Neural-network predictions for known or invented materials:

a-ZrO₂ on a SiGe₃ substrate by ML-r2SCAN with hybrid band edges (remark: a learned potential made the glass; this method failed a lab check) => ΔE_c (ZrO₂ relative to SiGe₃) 1.76 eV